Surrogate-model predictions

ZrSiO4 [I41/amd], S migration by the interstitial mechanism, zircon-type, charge 0
functional: ML-estimated DFT (r2SCAN)
migration barrier: 0.37 eV

HfO2 [P2_1/c, No. 14], In_i diffusion, monoclinic, charge state +3
functional: estimated DFT (r2SCAN)
migration barrier: 2.35 eV